Properties predicted by machine learning for possibly hypothetical materials (not calculations)

Compound & Symmetry & Functional & vib. free energy (1000 K) [meV atom⁻¹] \\
\hline
trigonal Cu₃P₂S₈ & P3̄m1 & ML-r2SCAN+rVV10 & -335 \\
tetragonal HfCl₄ (hafnium chloride) & P4₂/m & ML-r2SCAN meta-GGA & -416 \\
La3AlZnInIr & Pm & ML-r2SCAN meta-GGA & -505 \\
orthorhombic CsLa₁₄Th₇Sc₃Te₄₀ & Pmmm & ML-r2SCAN meta-GGA & -540 \\
tetragonal ZnCa₄O₅ (zinc calcium oxide) & I4̄ & ML-r2SCAN meta-GGA & -255 \\
orthorhombic intermetallic Sc₂Co₃ & Immm & ML-r2SCAN meta-GGA & -360 \\
monoclinic Ca₃Ga₂Sb₄ (calcium gallium antimonide) & C2/c & ML-r2SCAN+rVV10 & -467 \\
orthorhombic NaPbF₃ (sodium lead fluoride) & Pnma & ML-r2SCAN meta-GGA & -391 \\
monoclinic CsH₃PO₃F & P2₁/c & ML-r2SCAN meta-GGA & -138 \\
trigonal Ba₂U₄Se₃O₉ & P3m1 & ML-r2SCAN meta-GGA & -342 \\
rhombohedral intermetallic Y₃Pd₄ & R3̄ & ML-r2SCAN meta-GGA & -494 \\
rhombohedral TiS₂ (titanium sulfide) & R3̄m & ML-r2SCAN+rVV10 & -310 \\
SrCa2N2 & P-3m1 & ML-r2SCAN+rVV10 & -312 \\
Bi18PbS3O37 & R-3 & ML-r2SCAN meta-GGA & -304 \\
hexagonal Lu₂Si₃O₉ & P6₃/m & ML-r2SCAN meta-GGA & -168 \\
1:2 ordered perovskite Ba₃ZnTa₂O₉ & - & ML-r2SCAN meta-GGA & -278 \\
orthorhombic CdZnS₂ (cadmium zinc sulfide) & Pna2₁ & ML-r2SCAN meta-GGA & -381 \\
tetragonal AlOF & P4₂/m & ML-r2SCAN+U & -144 \\
AlCO & R-3m & ML-r2SCAN+rVV10 & -84 \\
triclinic CaPtTeO₆ & P1̄ & ML-r2SCAN meta-GGA & -192 \\
Ba2YAlS5 & Cmc21 & ML-r2SCAN+rVV10 & -369 \\
rhombohedral HoAmV₂O₈ (holmium americium vanadium oxide) & R3m & ML-r2SCAN meta-GGA & -229 \\
tetragonal Al₁₈Ni₃Sb₂AsRh₃ & I4̄ & ML-r2SCAN+U & -310 \\
trigonal CaPdWO₆ (calcium palladium tungsten oxide) & P3̄1c & ML-r2SCAN meta-GGA & -207 \\
NaSrAuHgAs2 & P3m1 & ML-r2SCAN meta-GGA & -524 \\
BaCo2Ge2 & I4/mmm & ML-r2SCAN meta-GGA & -412 \\
monoclinic CrTa₂Te₆ (chromium tantalum telluride) & Cm & ML-r2SCAN+rVV10 & -470 \\
trigonal SrAg₂GeS₄ & P3₂21 & ML-r2SCAN meta-GGA & -428 \\
triclinic PbSn₃Nb₄O₁₂F₄ & P1 & ML-r2SCAN+rVV10 & -272 \\
trigonal SrIr₂O₆ (strontium iridium oxide) & P3̄1m & ML-r2SCAN meta-GGA & -231 \\
orthorhombic HgBe₂Te₃ (mercury beryllium telluride) & Cmc2₁ & ML-r2SCAN+rVV10 & -403 \\
alunite (KAl₃(SO₄)₂(OH)₆) & - & ML-r2SCAN+U & -45 \\